TaZn2OsO6 (space group R3) / ML-r2SCAN / ionic dielectric constant: 23.2